Q: What does ML-r²SCAN give for monoclinic CaCr2GeC [Cm, no. 8]?
A: The lowest plasma frequency is 1.1 eV.

Task: estimate the ML-r²SCAN result for Ti6NiP2 [P-62m].
Answer: lowest plasma frequency 1.9 eV

Task: estimate the ML-r²SCAN result for Sc3Au4Zn2 [C2/m].
Answer: lowest plasma frequency 3.4 eV

Task: estimate the ML-r²SCAN result for monoclinic W2Ir5Pt [Cm, no. 8].
Answer: lowest plasma frequency 3.6 eV

Task: estimate the ML-r²SCAN result for monoclinic Na2Ti7Se12 [C2/m, no. 12].
Answer: lowest plasma frequency 0.3 eV

Task: estimate the ML-r²SCAN result for NiPu2PtS5 [Cmc21].
Answer: lowest plasma frequency 0.2 eV

Task: estimate the ML-r²SCAN result for Ti4Nb2AuSeN2 [P-6m2].
Answer: lowest plasma frequency 2.2 eV

Task: estimate the ML-r²SCAN result for Ho4Fe13N4 [Cmmm].
Answer: lowest plasma frequency 1.4 eV

Q: What does ML-r2SCAN+rVV10 give for tetragonal La2RuSe [P4mm, no. 99]?
A: The lowest plasma frequency is 1.5 eV.

Q: What does ML-r²SCAN give for orthorhombic PdCo6In6 [Immm, no. 71]?
A: The lowest plasma frequency is 3.0 eV.

Q: What does ML-r²SCAN give for tetragonal Zr2Li4As5 [P4/mnc, no. 128]?
A: The lowest plasma frequency is 1.0 eV.

Task: estimate the ML-r²SCAN result for monoclinic Ti2Ta4In3C3 [C2/c, no. 15].
Answer: lowest plasma frequency 2.5 eV